Surrogate-model predictions

| Compound | Theory | Remark | Work of separation W<sub>sep</sub> [J m-2] |
|---|---|---|---|
| P42/mnm ZnF2(101) on P212121 BaSiO3(001) | estimated r2SCAN+rVV10 | - | 1.04 |
| YP(100) with a CuAu(001) overlayer | estimated r2SCAN+rVV10 | - | 2.24 |
| Fe<sub>3</sub>Si(100) with a NbRh<sub>3</sub>(111) overlayer | estimated r2SCAN+rVV10 | - | 4.46 |
| Al(100) with a LaMg(100) overlayer | estimated r2SCAN+rVV10 | - | 2.22 |
| SrS(100) with a CdP<sub>2</sub>(100) overlayer | estimated r2SCAN+rVV10 | - | 0.47 |
| Pm-3m TmAu(111) on Pm-3m TbZn(110) | estimated r2SCAN+rVV10 | - | 2.16 |
| LiZnN(110) with a Cu<sub>2</sub>S(100) overlayer | estimated r2SCAN+rVV10 | - | 0.78 |
| Mg(0001) on Ta2O5(100) (B-type pentoxide structure) | estimated r2SCAN+rVV10 | this method failed a lab check: a work of adhesion's change between two substrates | 0.88 |